Estimated by a model fitted to DFT

## wurtzite AlN (P63mc), Ga on Al's site next to interstitial Mn
surrogate hybrid DFT (HSE06) results
binding energy of the complex (Ga_Al× + Mnᵢ× ⇌ (Ga_Al-Mnᵢ)×, energy cost of separating the pair): 0.12 eV